Machine-learning estimates for possibly hypothetical materials (not calculations):

Formula	Space group	Case	Theory	Remark	Result
KNbO₃/PbHfO₃ interface (substrate: LaScO₃(001))	-	-	an ML model of a dielectric-dependent hybrid + SOC	this method failed a lab check	hole barrier from the first layer into the second -0.60 eV
amorphous SiO₂/HfO₂ with a mixed-oxide dipole layer (75% Ti, 25% P)	-	-	ML-DFT (r2SCAN)	a learned potential made the glass; this method failed a lab check; the HfO2 is largely crystalline	threshold shift -0.207 V
amorphous silicon calcium lanthanum oxide (Ca/(Si+Ca+La) = 0.18, La/(Si+Ca+La) = 0.08)	-	-	ML-r²SCAN+rVV10	a learned potential made the glass	Young's modulus 67 GPa
Si2TeSe3	Cm	-	ML-r²SCAN+rVV10	without LO-TO splitting	highest zone-center phonon frequency 489 cm⁻¹
Mg₇O₈	Fm3̄m	-	ML-r²SCAN+U	-	bulk modulus 150 GPa
Sr2ZrIn	Fm-3m	(110) surface	ML-DFT (PBEsol)	-	surface energy 0.60 J/m²
amorphous Ge65Pd16Ga10Hf9 oxide	-	-	ML-DFT (r2SCAN)	a learned potential made the glass	static dielectric constant 8.2
IrNi₄Fe₃Ga₆Mg₅	P6̄m2	-	ML-DFT (r2SCAN)	-	shear modulus 50 GPa
FeCoSi₄Rh₂	Pm	-	ML-r²SCAN, quasi-harmonic to first order	-	mean linear thermal expansion at 300 K by r2SCAN 8.7 10⁻⁶/K
Pd₈V₂Hf	C2/m	Hf and V on each other's sites, charge: 0	ML-DFT (r2SCAN)	-	energy to exchange two nearby atoms 0.03 eV
Cd₆AuZn₆Sb₁₂P₂₃	P1	-	ML-HSEsol	-	estimated band gap 0.62 eV
bilayer NaBrO2	-	-	ML-r²SCAN+rVV10	this method failed a lab check	work of separation 0.330 J/m²